Machine-learning estimates, not calculations

ML-HSE06 predicts that substitutional Li on the Al sublattice beside a Hf atom occupying an Al site in α-Al2O3 [R-3c] (remark: shallow levels aren't counted) has a position of the +2/+1 level above the VBM of 0.26 eV.

surrogate HSE06 gives a complex of Ti on the C site and a Cl interstitial in 4H-SiC [P63mc] (remark: shallow levels aren't counted) a (+2/+1) level measured from the valence band maximum of 0.61 eV.